Throughout this document, values are a machine-learned model's estimates of what the named functional would produce, not calculations or measurements. Some random noise has been added.

Property: relaxed work of separation; system: a film of Tl(0001) on W2C(111) (ζ-Fe2N type) with 6.1 atoms of Si per square nanometre at the interface (remark: this method has passed no lab check, and failed one on pairs that react); ML-predicted r2SCAN+rVV10 value: about 1.2 J/m².
ML-predicted r2SCAN+rVV10 predicts the interfacial work of separation (both surfaces relaxed, impurity retained by the one that binds it more strongly) for a layer of Ir(001) on a substrate of Ga2O3(11-20) (corundum structure) with 11.7 B atoms per square nanometre sandwiched between them (remark: this method failed a lab check: a work of adhesion's change between two substrates) to be about 2.88 J/m².
With the ML-predicted r2SCAN+rVV10 functional, the relaxed separation work (lower of the values for leaving the impurity on the film or on the substrate) for B-ended NbB2(0001) (aluminium diboride type) coated with Rh(001), with P at an areal density of 6.9 nm^-2 at the boundary (remark: this method has passed no lab check, and failed one on pairs that react) works out to 1.53 J/m².
Within the ML-predicted DFT (r2SCAN) approximation, the work of separation (relaxed separated slabs minus the joined interface, per unit area, with the impurity on its preferred side) for TiC(110) (rock salt type) coated with Ba(110), with 9.5 atoms/nm² of C at the boundary (remark: not checked against measurements) takes the value 1.68 J/m².
At the ML-predicted r2SCAN+rVV10 level, the relaxed adhesion energy (work per area to split the interface, minimized over which surface keeps the impurity) for the Y(0001)/HfO2(210) (polar orthorhombic hafnia structure) boundary decorated with B at a coverage of 1.50 ML (remark: this method failed a lab check: a work of adhesion's change between two substrates) is 1.8 J/m².
ML-predicted DFT (r2SCAN) predicts the relaxed separation work (lower of the values for leaving the impurity on the film or on the substrate) for Ir(111) on Ti-ended Ti2AlN(0001) (211 MAX type) with 13.1 B atoms per square nanometre trapped beneath the film (remark: not checked against measurements) to be about 4.4 J/m².
The ML-predicted r2SCAN+rVV10 number for the work of separation (relaxed separated slabs minus the joined interface, per unit area, with the impurity on its preferred side) of an interface holding S at an areal density of 6.0 nm^-2 between Au(001) and IrSi(011) (MnP type) (remark: this method has passed no lab check, and failed one on pairs that react) is 0.81 J/m².
As for the Sn(100)-on-Ni2B(101) (CuAl2 type) interface carrying O impurities at 6.3e14 cm⁻² (remark: this method has passed no lab check, and failed one on pairs that react), the work of separation after relaxation with ML-predicted r2SCAN+rVV10 comes out at 1.11 J/m².
If you need the relaxed separation work for Rh(001) deposited over H impurities at 1.4e15 cm⁻² on HfO2(-111) (baddeleyite structure) (remark: not checked against measurements), ML-predicted DFT (r2SCAN) gives 0.3 J/m².
If ML-predicted r2SCAN+rVV10 is used for the Bi(0001)/N-ended TaN(10-12) (tungsten carbide structure) interface with 5.8e14 atoms/cm² of F (remark: this method has passed no lab check, and failed one on pairs that react), the resulting relaxed work of adhesion is 0.4 J/m².
Checked the ML-predicted r2SCAN+rVV10 impurity-modified work of separation for Cu(111) deposited over 9.7e14 H atoms per square centimetre on N-ended TaN(10-12) (tungsten carbide structure) (remark: this method has passed no lab check, and failed one on pairs that react) and got 1.48 J/m².
For W(110)/CaF2(111) (fluorite type) with Cl at 11.8 atoms per nm² between film and substrate (remark: not checked against measurements), the interfacial work of separation expected from ML-predicted DFT (r2SCAN) is about 0.13 J/m².
The predicted work of separation (relaxed, with the impurity staying on whichever surface gives the lower energy) for the interface between Pd(001) and MoO2(100) (tugarinovite type) containing P at 1.10 monolayer coverage (remark: this method has passed no lab check, and failed one on pairs that react), using ML-predicted r2SCAN+rVV10, is 1.04 J/m².
Next is Pd(111) deposited over 2.9 atoms/nm² of S on PdCoO2(01-12) (delafossite type) (remark: this method has passed no lab check, and failed one on pairs that react), where ML-predicted r2SCAN+rVV10 puts the relaxed work of adhesion at 1.4 J/m².
The ML-predicted r2SCAN+rVV10 number for the impurity-modified work of separation of Cu(111) on NiSi(011) (MnP type) with O at an areal density of 12.9 nm^-2 where the two meet (remark: this method has passed no lab check, and failed one on pairs that react) is about 1.3 J/m².
Result for Co(0001) on Y2SiO5(-111) (X2 oxyorthosilicate type) with 2.6 atoms/nm² of O between them (remark: not checked against measurements), ML-predicted DFT (r2SCAN) level, film-substrate work of separation (including relaxation, with the impurity remaining on the surface where it is more stable): 1.14 J/m².
In ML-predicted r2SCAN+rVV10, the impurity-modified work of separation associated with the RuAl(110)/Al2O3(100) (β-gallia structure) interface with B at a coverage of 1/4 ML (remark: this method failed a lab check: a work of adhesion's change between two substrates) is 0.8 J/m².
